amorphous SiO2/HfO2 with an oxide layer of Sr
functional: ML-r²SCAN
remark: a learned potential made the glass; this method failed a lab check; the HfO2 is largely crystalline
Vth change: -1.15 V

a-SiO2/a-HfO2 (oxide layer: 75% Sr + 25% Zr)
functional: ML-r²SCAN
remark: a learned potential made the glass; this method failed a lab check; the HfO2 is largely crystalline
Vth change: -0.95 V

a-SiO2/a-HfO2 interface with UO_x interlayer (U dose 3.6×10¹⁴ cm⁻²)
functional: ML-r²SCAN
remark: a learned potential made the glass; this method failed a lab check; the HfO2 is largely crystalline
Vth change: -0.26 V

a-SiO2/a-HfO2 (oxide layer: 75% Ti + 25% Nb)
functional: ML-r²SCAN
remark: a learned potential made the glass; this method failed a lab check; the HfO2 is largely crystalline
Vth change: -0.12 V

a-SiO2/a-HfO2 (oxide layer: 75% Th + 25% Nb)
functional: ML-r²SCAN
remark: a learned potential made the glass; this method failed a lab check; the HfO2 is largely crystalline
Vth change: -0.29 V

a-SiO2/a-HfO2 (oxide layer: 75% Sr + 25% Ce)
functional: ML-r²SCAN
remark: a learned potential made the glass; this method failed a lab check; the HfO2 is largely crystalline
Vth change: -0.91 V

a-SiO2/a-HfO2 (oxide layer: 75% Ag + 25% Li)
functional: ML-r²SCAN
remark: a learned potential made the glass; this method failed a lab check; the HfO2 is largely crystalline
Vth change: -0.98 V

a-SiO2/a-HfO2 (oxide layer: 50% B + 50% Fe)
functional: ML-r²SCAN
remark: a learned potential made the glass; this method failed a lab check; the HfO2 is largely crystalline
Vth change: -0.20 V

a-SiO2/a-HfO2 (oxide layer: 75% B + 25% V)
functional: ML-r²SCAN
remark: a learned potential made the glass; this method failed a lab check; the HfO2 is largely crystalline
Vth change: -0.16 V

amorphous SiO2/HfO2 with an oxide layer of 75% Be and 25% Sr
functional: ML-r²SCAN
remark: a learned potential made the glass; this method failed a lab check; the HfO2 is largely crystalline
Vth change: -0.31 V

a-SiO2/a-HfO2 (oxide layer: 75% P + 25% Eu)
functional: ML-r²SCAN
remark: a learned potential made the glass; this method failed a lab check; the HfO2 is largely crystalline
Vth change: -0.47 V

a-SiO2/a-HfO2 (oxide layer: 75% Ag + 25% Ga)
functional: ML-r²SCAN
remark: a learned potential made the glass; this method failed a lab check; the HfO2 is largely crystalline
Vth change: -0.80 V